* ScAl3N4 (Cm): ML-DFT-r2SCAN r2SCAN-BTE orientationally averaged lattice thermal conductivity at room temperature in the isotopically pure limit 88 W/(m K)
* melt-quenched amorphous Si–S (28 at.% Si and 72 at.% S): ML-r2SCAN+rVV10 (remark: a learned potential made the glass) mass density 2.05 g cm⁻³
* amorphous SiO2/HfO2 with an oxide layer of 50% Lu and 50% Ca, at 3.6×10¹⁴ cations/cm²: ML-DFT-r2SCAN (remark: a learned potential made the glass; this method failed a lab check; the HfO2 is largely crystalline) threshold voltage shift -0.595 V
* SnHfGeS4 (I-4m2): ML-DFT-r2SCAN electronic dielectric permittivity ε_el (r2SCAN meta-GGA) 10.9
* Ga4HgSb4Te (R3m), iron replacing gallium (Fe_Ga): ML-r2SCAN+rVV10 with HSE06 band edges (remark: further charges may be stable) acceptor ionization energy (0/-) 0.14 eV
* Bi4Ta5 (I4/m): ML-DFT-r2SCAN resistivity ρ at 300 K 58 μΩ-cm
* melt-quenched amorphous TeSiZnOx (Te:Si:Zn = 57:35:8): ML-r2SCAN+rVV10 (remark: a learned potential made the glass) formation energy E_f -1.77 eV atom⁻¹
* melt-quenched amorphous B–C (24 at.% B and 76 at.% C, ρ = 2.890 g/cm³): ML-r2SCAN+rVV10 (remark: a learned potential made the glass) formation energy E_f 0.54 eV atom⁻¹